Estimates for ideal, clean interfaces

Within ML-r2SCAN+rVV10, PdHg(111) on an Ag2O(100) substrate (remark: this method failed a lab check: work of separation) is found to have an ideal work of separation (W_sep) of 1.97 J m-2.